{"compound": "Pd5PbSe2", "space_group": "I4/mmm, No. 139", "method": "ML-r2SCAN+rVV10", "bulk modulus K [GPa]": 53}
{"compound": "Ni3Ag2Au3", "space_group": "Immm", "method": "ML-DFT-r2SCAN", "bulk modulus K [GPa]": 150}